1. junction between SrHf₀.₇₅Ti₀.₂₅O₃ and Ba₀.₅Sr₀.₅ZrO₃ on a (001) LaInO₃ substrate: an ML model of a dielectric-dependent hybrid+SOC (remark: this method failed a lab check) valence band offset Ev(SrHf₀.₇₅Ti₀.₂₅O₃) − Ev(Ba₀.₅Sr₀.₅ZrO₃) 0.2 eV
2. β-AlIn0.25Ga0.75O3/β-Al0.5In0.25Ga1.25O3 on β-Al0.25In0.25Ga1.5O3(010): an ML model of a dielectric-dependent hybrid+SOC (remark: this method failed a lab check) valence band offset Ev(β-AlIn₀.₂₅Ga₀.₇₅O₃) − Ev(β-Al₀.₅In₀.₂₅Ga₁.₂₅O₃) -0.2 eV
3. junction between PbTiO₃ and LaScO₃ on a (001) NaTa₀.₅Sb₀.₅O₃ substrate: an ML model of a dielectric-dependent hybrid+SOC (remark: this method failed a lab check) valence band offset Ev(PbTiO₃) − Ev(LaScO₃) 1.1 eV
4. junction between SrHf₀.₇₅Ge₀.₂₅O₃ and CaHfO₃ on a (001) PrScO₃ substrate: an ML model of a dielectric-dependent hybrid+SOC (remark: this method failed a lab check) valence band offset Ev(SrHf₀.₇₅Ge₀.₂₅O₃) − Ev(CaHfO₃) 0.0 eV
5. junction between CaZr₀.₇₅Ti₀.₂₅O₃ and SrZr₀.₂₅Ti₀.₇₅O₃ on a (001) SrSn₀.₇₅Ti₀.₂₅O₃ substrate: an ML model of a dielectric-dependent hybrid+SOC (remark: this method failed a lab check) valence band offset Ev(CaZr₀.₇₅Ti₀.₂₅O₃) − Ev(SrZr₀.₂₅Ti₀.₇₅O₃) -0.4 eV
6. β-Al0.25In0.5Ga1.25O3/β-Al0.25Ga1.75O3 on β-Al0.5In0.25Ga1.25O3(−201): an ML model of a dielectric-dependent hybrid+SOC (remark: this method failed a lab check) valence band offset Ev(β-Al₀.₂₅In₀.₅Ga₁.₂₅O₃) − Ev(β-Al₀.₂₅Ga₁.₇₅O₃) 0.3 eV
7. junction between β-(Al₀.₇₅Ga₀.₂₅)₂O₃ and β-(Al₀.₃₇₅Ga₀.₆₂₅)₂O₃ on a (010) β-Ga₂O₃ substrate: an ML model of a dielectric-dependent hybrid+SOC (remark: this method failed a lab check) valence band offset Ev(β-Al₁.₅Ga₀.₅O₃) − Ev(β-Al₀.₇₅Ga₁.₂₅O₃) -0.1 eV
8. junction between SrZrO₃ and BaHf₀.₅Sn₀.₅O₃ on a (001) SrTiO₃ substrate: an ML model of a dielectric-dependent hybrid+SOC (remark: this method failed a lab check) valence band offset Ev(SrZrO₃) − Ev(BaHf₀.₅Sn₀.₅O₃) 0.1 eV